These calculated values have been blurred a little, so none is exact

We ran approximate hybrid DFT (HSE06) on vanadium replacing Si paired with a vacant C site in 4H-CSi in P63mc and found that its E(1+/0) - E_VBM is 0.72 eV.
We ran approximate hybrid DFT (HSE06) on the W–vacancy complex (W_Hf–Va_O) in hafnium zirconium oxide HfZrO4 in Pc (alloy with ordered site occupancy) and found that its E(0/2-) - E_VBM is 4.62 eV.